At the ML-DFT (r2SCAN) level, orthorhombic calcium tin hydride (Ca3SnH2) in Cmcm shows a highest Γ-point LO phonon wavenumber of 1247 cm^-1.